interface of MgS0.4375Se0.5Te0.0625 with ZnxCd1−xS (x = 0.0625), strained to Ge (001) by ML-HSE06+SOC (remark: this method failed a lab check) → CBO (Zn0.0625Cd0.9375S − MgS0.4375Se0.5Te0.0625) -1.22 eV
Ir(111) contact to 1L BiOCl by ML-r2SCAN+rVV10 → unrelaxed work of adhesion 0.43 J/m^2